Task: estimate the ML-r2SCAN+rVV10 result for I4/mmm Pt2Si(101) on Ccce AuSn4(001) (remark: this method failed a lab check).
Answer: work of separation W_sep 1.9 J m⁻²

Q: What does ML-r2SCAN+rVV10 give for WS2 (0001) [P63/mmc] grown on Si (110) [Fd-3m], fit 2 (remark: this method failed a lab check)?
A: The work of separation W_sep is 0.3 J m⁻².

Task: estimate the ML-r2SCAN+rVV10 result for Nb5N6 (0001) [P63/mcm] grown on SnF4 (001) [I4/mmm] (remark: this method failed a lab check).
Answer: work of separation W_sep 2.5 J m⁻²

Q: What does ML-r2SCAN+rVV10 give for Ti3AlN (100) [Pm-3m] grown on AgMgAs (001) [P4/nmm] (remark: this method failed a lab check)?
A: The work of separation W_sep is 2.0 J m⁻².

Task: estimate the ML-r2SCAN+rVV10 result for SrY2O4 (001) [Pnma] grown on CdP2 (010) [Pna21] (remark: this method failed a lab check).
Answer: work of separation W_sep 0.8 J m⁻²

Task: estimate the ML-r2SCAN+rVV10 result for Fe3Al2Si4 (010) [Cmcm] grown on RbNdO2 (10-14) [R-3m] (remark: this method failed a lab check).
Answer: work of separation W_sep 1.5 J m⁻²

Q: What does ML-r2SCAN+rVV10 give for HfMo2 (100) [Fd-3m] grown on CaS (100) [Fm-3m] (remark: this method failed a lab check)?
A: The work of separation W_sep is 1.6 J m⁻².

Task: estimate the ML-r2SCAN+rVV10 result for CoF2 (101) [P42/mnm] grown on KHoS2 (10-14) [R-3m] (remark: this method failed a lab check).
Answer: work of separation W_sep 0.9 J m⁻²

Task: estimate the ML-r2SCAN+rVV10 result for GaP (110) [F-43m] grown on CaMg2Sb2 (0001) [P-3m1] (remark: this method failed a lab check).
Answer: work of separation W_sep 0.7 J m⁻²

Task: estimate the ML-r2SCAN+rVV10 result for R-3 MgPSe3(0001) on Pnma CaSnO3(100), fit 3 (remark: this method failed a lab check).
Answer: work of separation W_sep 0.3 J m⁻²

Q: What does ML-r2SCAN+rVV10 give for Fd-3m Ag2MoO4(110) on R-3m NaInSe2(10-14) (remark: this method failed a lab check)?
A: The work of separation W_sep is 0.7 J m⁻².

Task: estimate the ML-r2SCAN+rVV10 result for TmIn3 (100) [Pm-3m] grown on CaIn2P2 (10-10) [P63/mmc] (remark: this method failed a lab check).
Answer: work of separation W_sep 1.0 J m⁻²

Task: estimate the ML-r2SCAN+rVV10 result for Y2C3 (100) [I-43d] grown on Pd5B2 (100) [C2/c] (remark: this method failed a lab check).
Answer: work of separation W_sep 2.8 J m⁻²

Q: What does ML-r2SCAN+rVV10 give for Cs2PtCl6 (111) [Fm-3m] grown on PtCoO2 (01-12) [R-3m] (remark: this method failed a lab check)?
A: The work of separation W_sep is 0.4 J m⁻².

Q: What does ML-r2SCAN+rVV10 give for Cs2TeBr6 (111) [Fm-3m] grown on TiAl3 (112) [I4/mmm] (remark: this method failed a lab check)?
A: The work of separation W_sep is 0.8 J m⁻².

Q: What does ML-r2SCAN+rVV10 give for I41/a CaWO4(001) on R-3m Ba3Nb2O8(01-12) (remark: this method failed a lab check)?
A: The work of separation W_sep is 0.9 J m⁻².

Task: estimate the ML-r2SCAN+rVV10 result for P63/mmc MnSb(10-10) on F-43m InAs(110) (remark: this method failed a lab check).
Answer: work of separation W_sep 1.0 J m⁻²

Task: estimate the ML-r2SCAN+rVV10 result for Pnma Co2Si(100) on Immm RbO(013), fit 3 (remark: this method failed a lab check).
Answer: work of separation W_sep 0.9 J m⁻²

Task: estimate the ML-r2SCAN+rVV10 result for ZrTe (10-10) [P-6m2] grown on Cu2HgSiTe4 (001) [I-42m] (remark: this method failed a lab check).
Answer: work of separation W_sep 0.4 J m⁻²

Task: estimate the ML-r2SCAN+rVV10 result for RbN3 (112) [I4/mcm] grown on InGaAs2 (100) [P-4m2] [zincblende (110)] (remark: this method failed a lab check).
Answer: work of separation W_sep 0.5 J m⁻²

Q: What does ML-r2SCAN+rVV10 give for TaN (11-20) [P-62m] grown on Ga2AsP (100) [P-4m2] [zincblende (110)] (remark: this method failed a lab check)?
A: The work of separation W_sep is 0.8 J m⁻².

Q: What does ML-r2SCAN+rVV10 give for MoS2 (0001) [R3m] grown on PbClF (001) [P4/nmm], fit 2 (remark: this method failed a lab check)?
A: The work of separation W_sep is 0.3 J m⁻².

Task: estimate the ML-r2SCAN+rVV10 result for TiH2 (101) [I4/mmm] grown on NbTe4 (100) [P4/mcc] (remark: this method failed a lab check).
Answer: work of separation W_sep 0.8 J m⁻²

Q: What does ML-r2SCAN+rVV10 give for Nb2AlC (0001) [P63/mmc] grown on Nb (111) [Im-3m] (remark: this method failed a lab check)?
A: The work of separation W_sep is 4.2 J m⁻².